Predictions of a model fitted to DFT for materials that may not exist (not simulated directly):

ML-r²SCAN gives Na2Li2TeS (No. 14) an elastic shear modulus of 18.6 GPa.
ML-r²SCAN gives LuMn2Ni4As3 (No. 65) an elastic shear modulus of 54 GPa.